| Compound | Symmetry | Theory | Result |
|---|---|---|---|
| Zr4W2Ga3C3 | #15 | ML-r²SCAN | elastic modulus 270 GPa |
| KNiBr3 | #221 | ML-r²SCAN+U and HSE06 | largest ωLO among the polar modes 230 cm^-1 |